Machine-learning estimates, not calculations

P21/c Pd7Se2(001) on P-3m1 Ni2In3(10-10) was studied in ML-predicted r²SCAN+rVV10, where its work of separation equals 2.6 J/m².

cubic GaAs (100) covered by cubic AlAs (100) was studied in ML-predicted r²SCAN+rVV10, where its work of separation equals 2.38 J/m².

Within ML-predicted r²SCAN+rVV10, Pm-3m LaMg(111) on R-3c Al6Ge5(10-11) (remark: this method failed a lab check: work of separation) is found to have a work of separation of 2.93 J/m².

Within ML-predicted r²SCAN+rVV10, bcc K (110) covered by anti-ThCr2Si2-type Gd2BiO2 (101) is found to have a work of separation of 0.92 J/m².

cubic ZrO2 (111) covered by L12 HfIr3 (111) was studied in ML-predicted r²SCAN+rVV10 (remark: this method failed a lab check: work of separation), where its work of separation equals 1.64 J/m².

Within ML-predicted r²SCAN+rVV10, P21/c MoO2(010) on P63/mmc GaS(0001) (remark: this method failed a lab check: work of separation) is found to have a work of separation of 0.22 J/m².

Within ML-predicted r²SCAN+rVV10, hexagonal Zr3Al3C5 (0001) covered by cubic Fe3O4 (110) is found to have a work of separation of 2.72 J/m².

Pm-3m TiRe(110) on P4/mmm NbIr(110) was studied in ML-predicted r²SCAN+rVV10, where its work of separation equals 5.56 J/m².

Within ML-predicted r²SCAN+rVV10, hexagonal NbAu2 (11-20) covered by hexagonal WC (10-10) is found to have a work of separation of 3.97 J/m².

cubic V3Ge (100) covered by hexagonal Ru7B3 (10-10) was studied in ML-predicted r²SCAN+rVV10, where its work of separation equals 5.62 J/m².

Within ML-predicted r²SCAN+rVV10, tetragonal CuAu (110) covered by tetragonal CoPt (101) is found to have a work of separation of 3.03 J/m².

Within ML-predicted r²SCAN+rVV10, a Pt (001)/NaCl (110) stack (remark: this method failed a lab check: a work of adhesion's change between two substrates) is found to have a work of separation of 0.73 J/m².

cubic AgSbF6 (100) covered by tetragonal Y2Ge2O7 (001) was studied in ML-predicted r²SCAN+rVV10, where its work of separation equals 1.18 J/m².

cubic LaPb3 (100) covered by hexagonal YGa2 (0001) was studied in ML-predicted r²SCAN+rVV10, where its work of separation equals 2.18 J/m².

orthorhombic BaTiO3 (100) covered by cubic TiPtGe (110) was studied in ML-predicted r²SCAN+rVV10, where its work of separation equals 2.03 J/m².

Within ML-predicted r²SCAN+rVV10, C15 ZrW2 (100) covered by monoclinic TaTe2 (20-1) is found to have a work of separation of 2.04 J/m².